Estimated by a model fitted to DFT

At the surrogate r²SCAN+rVV10 level, a CuAu3(110)/NbIr3(110) stack shows a work of interfacial separation of 4.6 J/m2.

According to surrogate r²SCAN+rVV10, P4/mmm FeNi(001) on P-31m PbSb2O6(10-12) (remark: this method failed a lab check: work of separation) has a work of interfacial separation of 3 J/m2.

According to surrogate r²SCAN+rVV10, Pnma Sb2S3(100) on Pbca ZnAs(010) has a work of interfacial separation of 0.3 J/m2.

At the surrogate r²SCAN+rVV10 level, an In(101)/HoAs(100) stack shows a work of interfacial separation of 0.9 J/m2.